Estimated by a model fitted to DFT

crystal; functional; remark; work of separation [J/m²]
orthorhombic perovskite NaMgF3(001) on a cubic ScNiSb(110) substrate; ML-r2SCAN+rVV10; -; 0.58
Ni(001) on MoO2(−101) (tugarinovite type); ML-r2SCAN+rVV10; this method has passed no lab check, and failed one on pairs that react; 2.15
P-4m2 AlGaAs2(100) [zincblende (110)] on Pna21 MgSiN2(010); ML-r2SCAN+rVV10; -; 1.03
orthorhombic AlInN2(010) [wurtzite (10-10)] on a TiO2(101) [I4_1/amd] substrate; ML-r2SCAN+rVV10; -; 1.94
bcc W(100) on a rock-salt HgPo(100) substrate; ML-r2SCAN+rVV10; -; 3.09
cubic LaH2(110) on a TiO2(112) [I4_1/amd] substrate; ML-r2SCAN+rVV10; this method failed a lab check: work of separation; 1.33
P21/m TaS3(10-1) on P2/c ScTaO4(010); ML-r2SCAN+rVV10; this method failed a lab check: work of separation; 0.28
tetragonal TiSb2(110) on a L21 Co2MnAl(110) substrate; ML-r2SCAN+rVV10; -; 2.6